Predictions of a model fitted to DFT for real and hypothetical materials (not first-principles results).

ML-r2SCAN run on Mg2Y10Ca3O20 (C2/m, No. 12) finished: vibrational free energy (298 K) = 32 meV/atom
ML-r2SCAN run on Mn6MoAs4 (P-6m2, No. 187) finished: absorption of a small sphere in water (700 to 1350 nm) = 5.03 μm²/μm³